formula	symmetry	method	εs
tetragonal AgZnAsO4	I-4	ML-r2SCAN	7.3
trigonal SrMn2As2	P-3m1	ML-r²SCAN and HSE06	13.4
tetragonal LiZnAsO4	I-4	ML-r²SCAN and r²SCAN+rVV10	6.06
Y6MoO12	R-3	ML-HSE06	27.5
hexagonal Ta7In3GeO21	P63cm	ML-r2SCAN	50.1
orthorhombic Ac3CoO6	Cmc21	ML-r2SCAN	17.7
hexagonal Co3TiO8	P63mc	ML-r2SCAN	18.7
rhombohedral NaScO2	R-3m	ML-r2SCAN	14.0
cubic Rb2O	Fm-3m	ML-r²SCAN and r²SCAN+rVV10	8.8
Na2BeO2	P21/c	ML-r2SCAN	6.6
rhombohedral KLuSe2	R-3m	ML-r²SCAN+rVV10 and HSE06	10.7
orthorhombic Cs2MgTiS4	Fddd	ML-r²SCAN+rVV10	7.0
La2MgO4	P42/ncm	ML-r2SCAN	27.4
orthorhombic PuOTe	Pnma	ML-r2SCAN	27.7
cubic C3H3LiMnO6	P213	ML-r²SCAN+U+rVV10 and HSE06	4.54
trigonal MgPtWO6	P-31c	ML-r2SCAN	16.2
B5As3S3	Cm	ML-HSEsol	7.7
orthorhombic Ba3ZrO5	Immm	ML-r²SCAN+rVV10	34.6
orthorhombic BaZnO2	Pmc21	ML-r2SCAN	13.9
triclinic Sr2BiIrO6	P-1	ML-PBEsol+U	42.2
BaReN3	C2/m	ML-r2SCAN	14.0
orthorhombic MgCaS2	Pmc21	ML-r2SCAN	8.8
cubic SrMg3O4	Pm-3m	ML-r2SCAN	29.1
olivine Tm2ZnS4	-	ML-r2SCAN	12.8
cubic MnF3	Im-3	ML-r²SCAN and HSE06	6.42
monoclinic La2AsN	P2/c	ML-r2SCAN	41.7
trigonal Ba3P2	P-3m1	ML-r2SCAN	24.9
trigonal AcHf6Mg2TaN12	P31m	ML-r2SCAN	42.5
tetragonal Ac2TcO5	I4/m	ML-r2SCAN	20.7
tetragonal Ba3HfO5	P4/ncc	ML-r2SCAN	19.5
orthorhombic Li2SrNb2O7	Cmcm	ML-r2SCAN	73
monoclinic Sr2ZnPoO6	C2/m	ML-r²SCAN+U and HSE06	18.6